Mg$_2$P$_2$O$_7$(110) surface in C2/m, from the bulk band edges
functional: ML-HSE06
valence band maximum below the vacuum level: 8.6 eV

Lu2V2WS8O11 in R3m, (11-20) surface, from the bulk band edges
functional: ML-HSE06
valence band maximum below the vacuum level: 6.3 eV

Gd$_3$YO$_6$(11$\bar{2}$0) surface in R$\bar{3}$, from the bulk band edges
functional: ML-r²SCAN
valence band maximum below the vacuum level: 4.6 eV

MgGaAlF6 in P312, (11-20) surface, from the bulk band edges
functional: ML-r²SCAN
valence band maximum below the vacuum level: 7.1 eV